Estimated by a model fitted to DFT

crystal	theory	remark	W$_{sep}$ [J/m²]
YPt$_3$ (110) on top of TaP (001)	ML-estimated r2SCAN+rVV10	-	5.1
BaAg$_2$ (011) on top of Mg$_3$P$_2$O$_8$ (011)	ML-estimated r2SCAN+rVV10	this method failed a lab check: work of separation	0.7
Fddd TiSi2(010) on Pm-3m NbIr3(111)	ML-estimated r2SCAN+rVV10	-	4.5
Ni$_3$Ge (100) on top of tetragonal PbTiO$_3$ (100)	ML-estimated r2SCAN+rVV10	this method failed a lab check: work of separation	2.5
I4/mmm Ba4As2O(001) on Fm-3m K2SnCl6(100)	ML-estimated r2SCAN+rVV10	-	0.4
CuPd(110) on ZrC(110) (rock salt structure)	ML-estimated r2SCAN+rVV10	this method has passed no lab check, and failed one on pairs that react	3.9
Pm-3m SrMg(110) on P4/mmm NbIr(100)	ML-estimated r2SCAN+rVV10	-	2.9
Ti$_5$Al$_2$C$_3$ (0001) on top of Cr$_3$C (011)	ML-estimated r2SCAN+rVV10	-	4.6
Cs (110) on top of SrCl$_2$ (111)	ML-estimated r2SCAN+rVV10	this method failed a lab check: work of separation	0.2
NiTiO$_3$ (0001) on top of MgI$_2$ (0001)	ML-estimated r2SCAN+rVV10	-	0.4
PtGeSe (010) on top of BaZrO$_3$ (100)	ML-estimated r2SCAN+rVV10	-	0.7
InGaSb$_2$ (112) [zincblende (110)] on top of CaCl$_2$ (110)	ML-estimated r2SCAN+rVV10	-	0.2
Pm-3m VTc(100) on R-3m RbSmO2(0001)	ML-estimated r2SCAN+rVV10	this method failed a lab check: work of separation	0.4
Ta$_3$AlC$_2$ (0001) on top of WB$_2$ (0001)	ML-estimated r2SCAN+rVV10	-	6.9
P63/mmc Sr(0001) on F-43m InAs(110)	ML-estimated r2SCAN+rVV10	this method failed a lab check: work of separation	1.5
Sr$_4$As$_2$O (001) on top of Pb$_3$O$_4$ (100)	ML-estimated r2SCAN+rVV10	-	1.2